Approximate values: calculated results with some random noise added.

Result for a Te vacancy adjacent to a Te vacancy in zinc telluride (remark: v_Te–v_Te can rearrange into a lower defect), approximate HSE06 level, (0/+2) level's depth below the conduction band minimum: 1.9 eV.
For the (-3/-1) level's depth below the conduction band minimum of a B-on-Be substitution in wurtzite beryllium monoxide (P6$_{3}$mc, no. 186), approximate HSE06 yields about 1.06 eV.
We report the approximate HSE06 (-1/0) level's depth below the conduction band minimum for Al on Si's site next to Ti on Hf's site in HfSiO4 (I41/amd) as 6.4 eV.
Next is H in an interstitial position adjacent to a Cl-on-O substitution in cuprite dicopper oxide, where approximate HSE06 puts the (-2/-1) level's depth below the conduction band minimum at 0.03 eV.
For a Zn-on-In substitution adjacent to a P-on-In antisite defect in indium monophosphide, the approximate HSE06 (0/+1) level's depth below the conduction band minimum is 0.77 eV.
In the case of a Zn-on-Al substitution adjacent to an Y-on-Al substitution in corundum (aluminium oxide), the (+1/+2) level's depth below the conduction band minimum from approximate HSE06 is 8.11 eV.
